At room temperature the ML-estimated Vickers hardness H_V of Ce3Si2 is approximately 13.7 gigapascals.

At room temperature the ML-estimated Vickers hardness H_V of La2Ge is approximately 2.25 gigapascals.